# Learned estimates of DFT results for materials that may not exist

ML-r2SCAN+rVV10 run on two-layer Sb₂S₂O slab (remark: this method failed a lab check) finished: separation work = 0.352 J/m²